According to ML-HSE, Tl2PaBr6 in P42/mnm has a predicted smallest direct gap of 3.1 eV. At the ML-r²SCAN level, CuCa(AsO4)(OH) in Pnma shows an electron DOS mass mde of 8 m_0.